formula	space group	theory	estimated energy gap [eV]
Ga2SiF6	Fm-3m	ML-HSE06	5.51
PbNb6S8	P-3	ML-HSE06	0.00
CsYLa2Sb2Te2	No. 166	ML-HSE06	0.65
Na2EuGaSi4O12	No. 14	ML-HSE06	3.82
MgBe2AlP3	No. 173	ML-HSE06	1.65
Li7Sr4CuSi4O16	No. 81	ML-HSE06	3.93
La4GaSeS2	P2/m	ML-HSE06	0.00
TiGe2O6	No. 192	ML-HSE06	4.13
AlIrO3	No. 194	ML-GW (G0W0 from HSE06)	4.32
Sr2BiTaO6	No. 12	ML-HSE06	3.36
Sc8V7O24(BO3)F	No. 1	ML-HSE06	2.38
C13H6SiO5	No. 2	ML-HSE06	3.15
Nb3MnC	No. 11	ML-HSE06	0.00
Hg2P3Cl	No. 15	ML-HSE06	1.83
YBiSb2Te2Se2O2	P-1	ML-HSE06+D3	0.76
BeZn3Se4	No. 121	ML-GW (G0W0 from r²SCAN)	3.37
SrSc2Pd4Si4	No. 71	ML-HSE06	0.00
LaCe3Mg2TlZn2Sn2	No. 187	ML-HSE06	0.00
Ca8TaV3Co4O24	No. 1	ML-HSE06	2.40
Mn7F16	No. 148	ML-HSE06	0.53
BaIr2GaAs	No. 107	ML-HSE06	0.00
ZrTi2V2Hg3O12	No. 14	an ML model of an optimally tuned hybrid with spin-orbit coupling	2.33
Cu4Nb6O19	No. 197	ML-HSE06	2.67
Ge15H18Cl2O3	No. 2	ML-HSE06	2.91